Surrogate-model predictions

monoclinic HfO2 (P21/c), Y replacing a Hf atom paired with a Be interstitial by ML-HSE06 -> pair binding energy for a Fermi level at mid-gap 0.66 eV
bixbyite In2O3 (Ia-3), Sr_In-V_In complex by ML-predicted HSE06 -> energy released by the reaction Sr_In(-1) + v_In(+1) → Sr_In–v_In(0) 1.56 eV
α-Al2O3, one Ta atom in place of a host Al atom paired with the Zr_Al substitutional defect at nearest-neighbour distance by ML-predicted HSE06 -> binding energy with the Fermi level at the valence band's top -0.71 eV
zircon-type ZrSiO4, nearest-neighbour pair of Na occupying one Zr site and La occupying one Zr site by ML-predicted HSE06 -> binding energy associated with La_Zr(-1) + Na_Zr(-3) → La_Zr–Na_Zr(-4) -0.79 eV